ML-r2SCAN shifted to the HSE06 gap + spin-orbit coupling gives NaYBr4 (space group P2/m) a birefringence at 589 nm of 0.073.
ML-r2SCAN+rVV10 shifted to the HSE06 gap predicts that triclinic N₃₅H₃₈O₅ (space group P1, no. 1) has a birefringence at 589 nm of 0.238.